Properties predicted by machine learning for known or invented materials.

a-SiO₂–La₂O₃–Al₂O₃ (61.1 mol% SiO₂, 25.7 mol% La₂O₃, 13.2 mol% Al₂O₃)
functional: ML-r2SCAN+rVV10
remark: a learned potential made the glass
mass density: 4.20 g/cm3

a-In₂O₃–SnO₂–WO₃–Ga₂O₃ (30.4 mol% In₂O₃, 45.9 mol% SnO₂, 18.9 mol% WO₃, 4.7 mol% Ga₂O₃)
functional: ML-r2SCAN+rVV10
remark: a learned potential made the glass
mass density: 6.73 g/cm3

a-In₆₅S₃₅ (at.%)
functional: ML-r2SCAN+rVV10
remark: a learned potential made the glass
mass density: 5.56 g/cm3

amorphous Si55Zn30Ag15 oxide
functional: ML-r2SCAN+rVV10
remark: a learned potential made the glass
mass density: 3.65 g/cm3

amorphous Si56Ca24Ta20 oxide
functional: ML-r2SCAN+rVV10
remark: a learned potential made the glass
mass density: 3.77 g/cm3

a-Ge₁₂Te₁₉Se₆₉ (at.%)
functional: ML-r2SCAN+rVV10
remark: a learned potential made the glass
mass density: 4.56 g/cm3

a-P₂O₅–In₂O₃ (60 mol% P₂O₅, 40 mol% In₂O₃)
functional: ML-r2SCAN+rVV10
remark: a learned potential made the glass
mass density: 4.03 g/cm3

amorphous Y52Si48 oxide
functional: ML-r2SCAN+rVV10
remark: a learned potential made the glass
mass density: 3.99 g/cm3

a-HfO₂–CaO (60 mol% HfO₂, 40 mol% CaO)
functional: ML-r2SCAN+rVV10
remark: a learned potential made the glass
mass density: 7.01 g/cm3

a-Ga₂O₃-La₂O₃ (molar ratio 69:31)
functional: ML-r2SCAN+rVV10
remark: a learned potential made the glass
mass density: 5.54 g/cm3

a-TiO₂–MgO (77 mol% TiO₂, 23 mol% MgO)
functional: ML-r2SCAN+rVV10
remark: a learned potential made the glass
mass density: 3.80 g/cm3

Co₇₉Ni₆Ta₄P₁₁ amorphous alloy (at.%)
functional: ML-r²SCAN
remark: a learned potential made the glass
mass density: 9.06 g/cm3

amorphous Si12Sb11Te64Se13
functional: ML-r2SCAN+rVV10
remark: a learned potential made the glass
mass density: 5.14 g/cm3

amorphous Al64Sr27Te9 oxide
functional: ML-r2SCAN+rVV10
remark: a learned potential made the glass
mass density: 3.75 g/cm3

a-HfO₂–Ta₂O₅–Al₂O₃–ZrO₂ (41.3 mol% HfO₂, 17.3 mol% Ta₂O₅, 16 mol% Al₂O₃, 25.3 mol% ZrO₂)
functional: ML-r2SCAN+rVV10
remark: a learned potential made the glass
mass density: 7.11 g/cm3

a-Ga₂O₃–SiO₂–ZnO (48.1 mol% Ga₂O₃, 41.5 mol% SiO₂, 10.4 mol% ZnO)
functional: ML-r2SCAN+rVV10
remark: a learned potential made the glass
mass density: 4.22 g/cm3

a-Nb₂O₅–TeO₂ (68.1 mol% Nb₂O₅, 31.9 mol% TeO₂)
functional: ML-r2SCAN+rVV10
remark: a learned potential made the glass
mass density: 4.46 g/cm3

a-Ge₄₉As₁₄Te₇Se₃₀ (at.%)
functional: ML-r2SCAN+rVV10
remark: a learned potential made the glass
mass density: 4.95 g/cm3

a-Ge₉Si₅Te₆₃S₂₃ (at.%)
functional: ML-r2SCAN+rVV10
remark: a learned potential made the glass
mass density: 4.75 g/cm3

amorphous Ga31Ge17Sb19Te33
functional: ML-r2SCAN+rVV10
remark: a learned potential made the glass
mass density: 5.55 g/cm3

amorphous B48Ba41La11 oxynitride with 43% N
functional: ML-r2SCAN+rVV10
remark: a learned potential made the glass
mass density: 4.60 g/cm3

a-Al₂O₃–HfO₂–SiO₂–Nb₂O₅ (47 mol% Al₂O₃, 36.4 mol% HfO₂, 12.1 mol% SiO₂, 4.5 mol% Nb₂O₅)
functional: ML-r2SCAN+rVV10
remark: a learned potential made the glass
mass density: 5.05 g/cm3

Nb₃₅Fe₃₁B₃₄ amorphous alloy (at.%)
functional: ML-r²SCAN
remark: a learned potential made the glass
mass density: 7.46 g/cm3

amorphous Te56Al23Hf21 oxide
functional: ML-r2SCAN+rVV10
remark: a learned potential made the glass
mass density: 5.75 g/cm3

amorphous Sn52Hf22In15Zn11 oxide
functional: ML-r2SCAN+rVV10
remark: a learned potential made the glass
mass density: 7.22 g/cm3

Fe₉₂Sn₈ amorphous alloy (at.%)
functional: ML-r2SCAN+rVV10
remark: a learned potential made the glass
mass density: 7.71 g/cm3

amorphous Sn25Si22Te32Se21
functional: ML-r2SCAN+rVV10
remark: a learned potential made the glass
mass density: 4.81 g/cm3

a-Zr₀.₅₁Hf₀.₄₉O₁.₂₆N₀.₄₉
functional: ML-r2SCAN+rVV10
remark: a learned potential made the glass
mass density: 7.69 g/cm3

amorphous Ge18Mg30Se41Sn11
functional: ML-r2SCAN+rVV10
remark: a learned potential made the glass
mass density: 4.36 g/cm3

a-Hf₀.₈₂Si₀.₀₉Zr₀.₀₉O₀.₈N₀.₈
functional: ML-r2SCAN+rVV10
remark: a learned potential made the glass
mass density: 9.17 g/cm3

Ni₈₃Zr₁₇ amorphous alloy (at.%)
functional: ML-r²SCAN
remark: a learned potential made the glass
mass density: 8.62 g/cm3

a-Nb₂O₅–La₂O₃–Bi₂O₃–SiO₂ (63.1 mol% Nb₂O₅, 18.4 mol% La₂O₃, 12.6 mol% Bi₂O₃, 5.8 mol% SiO₂)
functional: ML-r2SCAN+rVV10
remark: a learned potential made the glass
mass density: 5.36 g/cm3